Calculated results with some random noise added

alpha-Al2O3 [R-3c], F on O's site next to F on O's site by approximate HSE -> association energy (F_O^-1 + F_O^+1 -> (F_O–F_O)^0, positive means attraction) 1.61 eV
gallium nitride GaN, oxygen substituting for nitrogen next to zinc substituting for gallium by approximate HSE -> association energy (Fermi energy at mid-gap, positive means attraction) 1.37 eV
monoclinic ZrO2, nitrogen substituting for oxygen next to silicon substituting for zirconium by approximate HSE (remark: some electrons of Si_Zr(-2) may be the host's own) -> association energy (Fermi energy at the conduction band edge, positive means attraction) -0.14 eV
ferroelectric orthorhombic HfO2, scandium substituting for hafnium next to zirconium substituting for hafnium by approximate HSE -> association energy (Fermi energy at the conduction band edge, positive means attraction) -0.22 eV
magnesium oxide MgO, boron substituting for magnesium next to fluorine substituting for oxygen by approximate HSE (remark: B_Mg–F_O can rearrange into a lower defect) -> association energy (B_Mg^-1 + F_O^+1 -> (B_Mg–F_O)^0, positive means attraction) 1.48 eV
quartz-type GeO2, aluminum substituting for germanium next to an interstitial hydrogen atom by approximate HSE -> association energy (Al_Ge^-1 + H_i^+1 -> (Al_Ge–H_i)^0, positive means attraction) 1.39 eV
wurtzite ZnO [P63mc], Mg on Zn's site next to a vacancy of O by approximate HSE -> association energy (Fermi energy at mid-gap, positive means attraction) -0.45 eV
C [Fd-3m], B on C's site next to P on C's site by approximate HSE -> association energy (neutral pair from neutral constituents, positive means attraction) 5.66 eV
bixbyite Y2O3, zirconium substituting for yttrium next to zirconium substituting for yttrium by approximate HSE -> association energy (Fermi energy at the conduction band edge, positive means attraction) 0 eV
anatase TiO2, fluorine substituting for oxygen next to fluorine substituting for oxygen by approximate HSE -> association energy (neutral pair from neutral constituents, positive means attraction) -0.11 eV
cubic BAs [F-43m], silicon substituting for boron next to a vacancy on the boron sublattice by approximate HSE -> association energy (Si_B^+1 + V_B^-3 -> (Si_B–V_B)^-2, positive means attraction) 1.65 eV
4H-SiC [P6_3mc], arsenic substituting for silicon next to oxygen substituting for carbon by approximate HSE -> association energy (Fermi energy at mid-gap, positive means attraction) 0.52 eV